Machine-learning estimates, not calculations

A nearest-neighbor pair of P substituting for Hf and F on the O site in baddeleyite-type HfO2 was studied in ML-HSE06 (remark: shallow levels aren't counted), where its ε(+2/0) − E_V equals 3.87 eV.
Within ML-HSE06, Ca at a site normally held by Si with the O_i defect as its nearest neighbour in quartz (SiO2) [P3221] (remark: shallow levels aren't counted) is found to have a +2/+1 thermodynamic level (from VBM) of 1 eV.
Within estimated HSE06, Ca substituting for Ge and Zn at a site normally held by Ge side by side in alpha-quartz GeO2 [P3121] (remark: shallow levels aren't counted) is found to have a ε(-3/-4) above the valence band maximum of 4.29 eV.
A single O vacancy as a nearest neighbour of Cr at an interstitial site in monoclinic ZrO2 was studied in ML-predicted HSE06 (remark: shallow levels aren't counted), where its transition level above valence band (+5/+4) equals 1.37 eV.
Within estimated HSE06, the C_O-N_i pair in B4 ZnO (remark: shallow levels aren't counted) is found to have a transition level above valence band (0/-1) of 2.37 eV.
Within surrogate HSE06, yttrium on the zinc site paired with an oxygen interstitial in InGaZnO4 [P2/m] (an ordered alloy) (remark: shallow levels aren't counted) is found to have a ε(+1/-1) above the valence band maximum of 2.08 eV.
In on Ga's site next to K on Ga's site in beta-Ga2O3 [C2/m] was studied in ML-estimated HSE06 (remark: shallow levels aren't counted), where its transition level above valence band (+2/+1) equals 0.36 eV.
Na substituting for B paired with a Cr atom at an interstitial site in h-BN [P63/mmc] was studied in estimated HSE06 (remark: shallow levels aren't counted), where its (+2/+1) level measured from the valence band maximum equals 0.03 eV.